## Rb2Mg3Te4 in P-1
ML-r²SCAN+rVV10 results
cohesive energy: 3.05 eV/atom

## La<sub>2</sub>Hf<sub>2</sub>Ca<sub>3</sub> in R-3m, no. 166
ML-DFT (r2SCAN) results
cohesive energy: 3.63 eV/atom

## ScRuRhIn in F-43m, no. 216
ML-DFT (r2SCAN) results
cohesive energy: 5.17 eV/atom

## Zr<sub>3</sub>Au<sub>2</sub>Ga<sub>8</sub> in Cmmm, no. 65
ML-DFT (r2SCAN) results
cohesive energy: 4.01 eV/atom

## LiCaBe<sub>3</sub>AlH<sub>12</sub> in P2<sub>1</sub>, no. 4
ML-DFT (r2SCAN) results
cohesive energy: 2.88 eV/atom

## Ti<sub>3</sub>Nb<sub>2</sub>Mn<sub>5</sub> in Cmcm, no. 63
ML-DFT (r2SCAN) results
cohesive energy: 4.35 eV/atom

## GaGeNbO<sub>6</sub> in I-4, no. 82
ML-DFT (r2SCAN) results
cohesive energy: 5.62 eV/atom

## LaAgPd2In4 in Amm2
ML-DFT (r2SCAN) results
cohesive energy: 3.63 eV/atom